These calculated values have been blurred a little, so none is exact.

Evaluating the electron barrier from the lower sheet into the upper for a vertical BiTeI/HfNCl heterostructure of monolayers with approximate r²SCAN+rVV10 with HSE06 band edges gives about -1.05 eV.
Property: electron barrier from the lower sheet into the upper; system: a vertical MgI2/ZrSe2 heterostructure of monolayers; approximate r²SCAN+rVV10 with HSE06 band edges value: 2.09 eV.
If you need the electron barrier from the lower sheet into the upper for a vertical SnO/BiBrTe heterostructure of monolayers, approximate r²SCAN+rVV10 with HSE06 band edges gives 2.28 eV.
Modelling a vertical SnS2/GaS heterostructure of monolayers with approximate r²SCAN+rVV10 with HSE06 band edges, one finds that the electron barrier from the lower sheet into the upper is -1.17 eV.
Q: What is the approximate r²SCAN+rVV10 with HSE06 band edges electron barrier from the lower sheet into the upper for a vertical PtSTe/GaSe heterostructure of monolayers? A: -0.6 eV.
[approximate r²SCAN+rVV10 with HSE06 band edges] The electron barrier from the lower sheet into the upper for a vertical MoTe2/GeSe heterostructure of monolayers is -0.46 eV.
Next is a vertical LaOBr/SnS2 heterostructure of monolayers, where approximate r²SCAN+rVV10 with HSE06 band edges puts the electron barrier from the lower sheet into the upper at 2.84 eV.
